Estimated by a model fitted to DFT

film of TbMg(110) (Pm-3m) on GdGaO3(100) (Pnma) / ML-r²SCAN+rVV10 (remark: this method failed a lab check: work of separation) / work of separation: 1.94 J m-2
film of ScSi(010) (Cmcm) on TmNiSb(110) (F-43m) / ML-r²SCAN+rVV10 (remark: this method failed a lab check: work of separation) / work of separation: 2.16 J m-2
film of Pb(100) (Fm-3m) on Mg(10-10) (P63/mmc) / ML-r²SCAN+rVV10 / work of separation: 1.08 J m-2
Cd(0001) deposited on zircon-type YPO4(100) / ML-r²SCAN+rVV10 (remark: this method failed a lab check: a work of adhesion's change between two substrates) / work of separation: 0.44 J m-2
film of CaMgC2O6(10-11) (R-3) on GaPO4(10-10) (P3121) / ML-r²SCAN+rVV10 / work of separation: 1.23 J m-2
film of Pd2B(010) (Pnnm) on CrO2(100) (P42/mnm) / ML-r²SCAN+rVV10 / work of separation: 1.49 J m-2
film of CdCN2(01-12) (R-3m) on Rb2PtC2(10-10) (P-3m1) / ML-r²SCAN+rVV10 / work of separation: 0.41 J m-2
film of Ti2AlN(0001) (P63/mmc) on K2PdCl4(100) (P4/mmm) / ML-r²SCAN+rVV10 (remark: this method failed a lab check: work of separation) / work of separation: 2.45 J m-2
film of Nb3Si(110) (P42/n) on MgPd(110) (Pm-3m) / ML-r²SCAN+rVV10 / work of separation: 3.16 J m-2
Fm-3m BaF2(111) on P21/m PbTi3O7(101) / ML-r²SCAN+rVV10 / work of separation: 0.5 J m-2
film of ZrB12(111) (Fm-3m) on Ti2GaN(0001) (P63/mmc) / ML-r²SCAN+rVV10 / work of separation: 8.41 J m-2
film of GeTe(111) (Fm-3m) on BaMg2Sb2(0001) (P-3m1) / ML-r²SCAN+rVV10 / work of separation: 0.55 J m-2
Ni(111) deposited on N-terminated δ-MoN-type MoN(11−20) / ML-r²SCAN+rVV10 (remark: this method has passed no lab check, and failed one on pairs that react) / work of separation: 2.43 J m-2
Pm-3m Sc3InN(100) on P21/m Ta2Se3(10-1) / ML-r²SCAN+rVV10 / work of separation: 1.45 J m-2
film of SrSe(100) (Fm-3m) on Cu2ZnGeTe4(100) (I-4) / ML-r²SCAN+rVV10 / work of separation: 0.32 J m-2
Fm-3m Al(100) on P4/mmm MnPt(101) / ML-r²SCAN+rVV10 / work of separation: 3.45 J m-2
film of ZnTe(110) (F-43m) on MgH2(100) (P42/mnm) / ML-r²SCAN+rVV10 / work of separation: 0.57 J m-2
film of Ni(100) (Fm-3m) on Ca2ZnN2(001) (I4/mmm) / ML-r²SCAN+rVV10 (remark: this method failed a lab check: work of separation) / work of separation: 1.12 J m-2
film of TaB2(10-12) (P6/mmm) on CuGaS2(110) (I-42d) / ML-r²SCAN+rVV10 (remark: this method failed a lab check: work of separation) / work of separation: 2.01 J m-2
P63/mmc TaS2(0001) on P63mc MgTe(10-10) / ML-r²SCAN+rVV10 (remark: this method failed a lab check: work of separation) / work of separation: 0.44 J m-2
film of Bi4Se3(0001) (R-3m) on RbLaSe2(11-20) (R-3m) / ML-r²SCAN+rVV10 (remark: this method failed a lab check: work of separation) / work of separation: 0.37 J m-2
film of Cu3Au(100) (Pm-3m) on Dy(0001) (P63/mmc) / ML-r²SCAN+rVV10 / work of separation: 3.19 J m-2
I4/mcm W2B(101) on P21/c Pt5Se4(001) / ML-r²SCAN+rVV10 / work of separation: 2.81 J m-2
P6/mmm YbSi2(11-20) on P63/m Nb3Se4(11-20) / ML-r²SCAN+rVV10 / work of separation: 0.91 J m-2